Estimated by a model fitted to DFT

Compound & System & Functional & Remark & +1/0 level relative to the VBM [eV] \\
\hline
monoclinic HfO2 & nearest-neighbor pair of an Y_Hf substitution and potassium on the hafnium site & surrogate HSE06 & shallow levels aren't counted & 0.44 \\